Estimates for ideal, clean interfaces

At the estimated r2SCAN+rVV10 level, C15 YNi₂ (110) on tetragonal NbAs (001) shows a work of separation of 4.3 J/m².
At the estimated r2SCAN+rVV10 level, P63/mmc InGaO3(0001) on R-3m NaYS2(10-14) shows a work of separation of 0.7 J/m².